Estimated by a model fitted to DFT

Th(100) [Fm-3m]/ZnV2O6(001) [C2/m] / estimated r²SCAN+rVV10 (remark: this method failed a lab check: work of separation) / separation work: 3.27 J/m2